Estimates, from a fitted model

Columns: ML-estimated a-axis length [angstroms]; ML-estimated formation energy [eV/atom]; ML-estimated thermal conductivity [W/(cm K)]; ML-estimated θ_D [K]; ML-estimated hardness [GPa]
Ge1 N1 Zn3 (space group No. 221): 4.467 0.08 0.11 280 3.61
Cr3 In1 N1 (space group No. 221): 3.833 -0.22 0.09 459 8.6
Nb0.42Mo0.58As (space group No. 109): 4.438 -0.51 0.13 420 7.0
O4 Pd1 Yb2 (space group No. 227): 8.16 -2.8 0.041 343 8.3
Y2Al (space group P63/mmc): 6.79 -0.39 0.068 294 2.70
H1 Ho1 S1 (space group No. 216): 4.342 -1.7 0.047 374 5.4
Ga1 La1 Lu1 (space group No. 189): 6.035 -0.52 0.033 197 2.66
Al9.6Co20.4Cu18.9Fe11.1Ni40 (space group No. 225): 3.462 -0.17 0.55 407 2.48
DyBiPt0.3Pd0.7 (space group No. 216): 7.00 -1.0 0.019 206 3.38
V0.87Co0.98Ru0.02Sb (space group No. 216): 6.62 -0.24 0.049 362 5.9
La0.14Ce0.86Sn3 (space group No. 221): 4.758 -0.61 0.19 206 1.17
Ge0.91Sn0.09Sb6Te10 (space group No. 166): 4.265 -0.15 0.0080 171 0.67
Ni1 O1 P1 Sm1 (space group No. 129): 3.936 -2.1 0.060 323 6.2
Fe11 Tb1 Zr1 (space group No. 139): 9.00 -0.08 0.13 387 6.6
La5 O13 Sr5 (space group No. 83): 7.20 -3.4 0.016 366 5.7
Mn3Sn0.94In0.06N0.76 (space group No. 221): 4.182 -0.26 0.050 343 4.90
Ir1 Tl5 Yb1 (space group No. 123): 5.031 -0.19 0.22 132 1.23
Nb0.73Mo0.27 (space group No. 229): 3.352 -0.08 0.63 309 2.50
Ga2Sr0.17Zn0.83O4 (space group Fd-3m): 8.80 -2.2 0.056 526 12.3
Co2 Si1 Y1 (space group No. 225): 6.37 -0.61 0.15 426 10.1
As7 Nb12 Y2 (space group No. 174): 9.34 -0.71 0.079 359 7.6
yttrium zirconate pyrochlore: 10.19 -3.8 0.022 579 12.5
Cd3As1.27P0.73 (space group No. 137): 9.21 -0.18 0.018 196 1.89
ZnSc2S2.25Se1.75 (space group No. 227): 10.44 -1.7 0.027 310 3.57